BaAgLiSnSe$_{4}$ in C2, no. 5, at 300 kelvin; ML-r²SCAN+rVV10; isotopically pure lattice thermal conductivity: 0.75 W/m-K
Ag$_{2}$Cd$_{7}$S$_{8}$ (silver cadmium sulfide) in I$\bar{4}$m2, no. 119; ML-r2SCAN; isotropic average of the lattice thermal conductivity tensor at 300 K without isotopic disorder (phonon Boltzmann equation, r2SCAN meta-GGA): 1.50 W/m-K
Li$_{12}$Hf$_{2}$Mg$_{14}$Cd$_{3}$P$_{18}$ in I4$_{1}$/amd, no. 141, at 300 kelvin; ML-r2SCAN; isotopically pure lattice thermal conductivity: 2.36 W/m-K
Tl$_{5}$In$_{3}$O$_{9}$ (thallium indium oxide) in I$\bar{4}$2d, no. 122, at 300 kelvin; ML-r2SCAN; isotopically pure lattice thermal conductivity: 1.16 W/m-K